Estimated by a model fitted to DFT

ML-HSE06 run on zinc-blende GaAs, single As atom replacing Ga with interstitial Li as its nearest neighbour finished: binding energy of the +3 complex = -0.71 eV
ML-HSE06 run on monoclinic Ga2O3, Ni at a site normally held by Ga paired with Zn on the Ga sublattice at nearest-neighbour distance finished: pair binding energy at total charge +2 = 0.16 eV
ML-predicted HSE06 run on zinc-blende ZnS, Ti_Zn substitutional defect immediately neighbouring substitutional La on the Zn site finished: binding energy, neutral complex from neutral partners = 0.62 eV
ML-predicted HSE06 run on α-quartz SiO2 (space group P3221), nearest-neighbour configuration of interstitial Be and the N_O substitutional defect finished: complex binding energy, N_O(-1) + Be_i(0) → N_O–Be_i(-1) = 0.55 eV
surrogate HSE06 run on zinc-blende ZnSe, nearest-neighbour pair of a single La atom replacing Zn and Cl occupying one Se site finished: association energy for Cl_Se(+1) + La_Zn(+1) + 2 e⁻ → Cl_Se–La_Zn(0) = 0.2 eV
ML-HSE06 run on monoclinic ZrO2, Sr_Zr-Cr_i pair finished: binding energy (attraction positive) for Sr_Zr(-2) + Cr_i(-1) → Sr_Zr–Cr_i(-3) = 0 eV
ML-estimated HSE06 run on diamond-cubic Ge (space group Fd-3m), Be on Ge's site next to Zn on Ge's site finished: energy released by the reaction Be_Ge(-2) + Zn_Ge(-2) + 3 h⁺ → Be_Ge–Zn_Ge(-1) = -0.29 eV
ML-estimated HSE06 run on 4H-SiC, nearest-neighbour configuration of Pt occupying one C site and one P atom in place of a host C atom finished: pair binding energy (P_C(+1) + Pt_C(-1) → P_C–Pt_C(0)) = 0.43 eV
surrogate HSE06 run on Si2N2O (space group Cmc21), substitutional Te on the N site with F at a site normally held by N as its nearest neighbour finished: E_B (neutral) = 1.52 eV
ML-estimated HSE06 run on GaSb-I, O interstitial and Be on the Ga sublattice on neighbouring sites finished: stabilization energy of the pair in Be_Ga(-1) + O_i(0) → Be_Ga–O_i(-1) = 0.33 eV
surrogate HSE06 run on ZnTe (space group F-43m), Al_Zn substitutional defect next to a vacancy left by a missing Te atom finished: binding energy (positive if they attract) (Al_Zn(+1) + v_Te(+2) → Al_Zn–v_Te(+3)) = -0.73 eV
surrogate HSE06 run on wurtzite GaN, complex of an extra N atom between lattice sites and one Sr atom in place of a host Ga atom at nearest-neighbour separation finished: binding energy (positive if they attract) (Sr_Ga(-1) + N_i(-1) → Sr_Ga–N_i(-2)) = -0.24 eV
ML-DFT-HSE06 run on c-Si, complex of a Co interstitial defect and a vanadium interstitial defect finished: binding energy (positive if they attract) (Co_i(0) + vanadium_i(0) → Co_i–vanadium_i(0)) = 0.93 eV
estimated HSE06 run on monoclinic HfO2, Si_O-V_O pair finished: energy released by the reaction Si_O(+2) + v_O(+2) → Si_O–v_O(+4) = 0.66 eV
ML-HSE06 run on alpha-quartz GeO2 (space group P3121), nearest-neighbor pair of a Cl_i interstitial and a Zr_Ge substitution finished: defect-pair binding energy for Zr_Ge(0) + Cl_i(+1) → Zr_Ge–Cl_i(+1) = 0.64 eV
surrogate HSE06 run on cubic In2O3, Li on In's site next to Zn on In's site finished: charge-conserving binding energy for Li_In(-2) + Zn_In(-1) → Li_In–Zn_In(-3) = -0.7 eV